# Learned estimates of DFT results for real and hypothetical materials (not simulated directly)

When LaAgZnAs2 (space group P3m1) is calculated with ML-DFT-r2SCAN, the formation energy per atom is -0.80 eV atom⁻¹.